Machine-learning estimates for possibly hypothetical materials:

At the ML-r²SCAN level, the (10-10) Ca3Y5Hf10Mg3Al3 surface (P-3m1, No. 164) shows a work function φ of 3.17 eV.
According to ML-HSE, O on Sb's site in La3SbO3 (C2/m) (remark: further charges may be stable) has a (+/0) CTL above the VBM of 0.43 eV.
According to ML-HSE, Sr5Al2Hg2Sb2As4 (P21/c, No. 14) has an estimated bandgap of 0.97 eV.
At the ML-r²SCAN level, one tin and one gold atom with their lattice sites swapped in La4AuSn (P21/m, No. 11) (charge: 0) shows an antisite pair formation energy (nearby sites) of 0.34 eV.
According to ML-HSE, the (10-11) surface plane of calcium bismuthide (Ca3Bi2) (P-3m1, No. 164) (from the bulk band edges) has an IP of 3.15 eV.
According to ML-r2SCAN+rVV10, a film of Sb (0001) on CuAl2-type W2B (101) (remark: this method failed a lab check) has a work of interfacial separation per unit area of 2.23 J m-2.
According to ML-r2SCAN+rVV10 with HSE06 band edges, 1L arsenene supported on NiAl (110) (remark: this method failed a lab check) has an n-type Schottky barrier of 0.66 eV.
At the ML-r²SCAN level, 41.8La2O3·48.2ZnO·9.9SiO2 glass (remark: a learned potential made the glass) shows a static relative permittivity of 21.3.
According to ML-r2SCAN+rVV10, Pm-3m TiRu(100) on I4/mmm Sr2TiO4(001) (remark: this method failed a lab check) has an interface separation energy of 1.83 J m-2.
According to ML-r2SCAN+rVV10 with HSE06 band edges, 1L WSSe (Se side down) supported on Hf (0001) (remark: this method failed a lab check) has an n-type Schottky barrier of 0.75 eV.
According to ML-HSE, the (10-10) surface plane of strontium cerate (SrCeO3) (P63/mmc, No. 194) (from the bulk band edges) has an IP of 5.53 eV.
According to ML-r2SCAN+rVV10 with HSE06 band edges, tetragonal AlInAs2 (100) [zincblende (110)] on top of orthorhombic MoO3 (100) has a valence-band offset (film minus the substrate) of 2.76 eV.
At the ML-r²SCAN level, Ta3VRu2 (Cmmm) shows a G of 111 GPa.
At the ML-r²SCAN level, one sodium and one carbon atom with their lattice sites swapped in Na5C4S2 (Cmcm, No. 63) (charge: 0) shows an antisite pair formation energy (nearby sites) of 3.31 eV.
At the ML-r2SCAN+rVV10 level, Ca2Ga3Bi6 (P3, No. 143) shows a B0 of 38.1 GPa.
According to ML-r2SCAN+rVV10, a film of Ta (110) on rock salt-type TiN (001) (remark: this method failed a lab check) has a work of interfacial separation per unit area of 2.97 J m-2.
At the ML model of a dielectric-dependent hybrid+SOC level, the Sr0.5Pb0.5TiO3/K0.5Na0.5Ta0.5Nb0.5O3 heterojunction, (001) orientation, at the in-plane lattice constant of PbZrO3 (remark: this method failed a lab check) shows a conduction-band offset (second layer minus the first layer) of -0.18 eV.
According to ML-r2SCAN+rVV10, the (01-1) surface of C6H16FeN2O6P2 (P-1) has an IP of 3.64 eV.
At the ML-B3LYP level, cubic rubidium tantalate (remark: without LO-TO splitting) shows an ω_max(Γ) of 441 cm⁻¹.
At the ML-r²SCAN level, the (010) HgAl2SO6 surface (P21/c, No. 14) shows an IP of 7.12 eV.
At the ML-r2SCAN+D4 level, La8H16IBr3 (P-3m1, No. 164) shows an estimated bandgap of 0.00 eV.
According to ML-r2SCAN+rVV10 with HSE06 band edges, a film of Pt (001) on orthorhombic perovskite-type YAlO3 (100) has an n-type Schottky barrier of 4.04 eV.
According to ML-r²SCAN, a neutral Cu vacancy in LaCu2 (Imma) (Cu-rich) has an E_form of 0.60 eV.
At the ML-GGA-PBEsol level, GaAgRh2S2 (P63/mmc, No. 194) shows an electron-phonon resistivity at 300 K of 51 μΩ-cm.
At the ML-r2SCAN with HSE06 band edges level, IrSn2 on a 3C-SiC (001) substrate (remark: this method failed a lab check) shows an n-type Schottky barrier of 0.75 eV.
At the ML-r²SCAN level, 68.4SiO2·31.6La2O3 glass (remark: a learned potential made the glass) shows an estimated bandgap energy with band tails included of 4.55 eV.
At the ML-r2SCAN+U level, BaZnNiF6 (P-31c, No. 163) (at 300 K) shows a monoisotopic lattice thermal conductivity of 2.33 W/mK.
At the ML-r²SCAN level, IrO2 on a diamond (110) substrate shows an interfacial energy γ of 3.18 J m-2.
At the ML-HSE06+SOC level, the GaAsP (P fraction 0.5625)/AlGaAs (Al fraction 0.4375) heterojunction, (001) orientation, at the in-plane lattice constant of GaAs (remark: this method failed a lab check) shows a conduction-band offset (second layer minus the first layer) of 0.11 eV.
According to ML-r²SCAN, KNiSi (P63/mmc) has a G of 17.1 GPa.
According to ML-r²SCAN, a BaPd/a-HfO2 gate stack (remark: a learned potential made the glass) has a W_sep (unrelaxed) of 1.96 J m-2.
At the ML-r²SCAN level, one iron and one germanium atom with their lattice sites swapped in Fe3GeC (Pm-3m, No. 221) (charge: 0) shows an antisite pair formation energy (nearby sites) of 2.88 eV.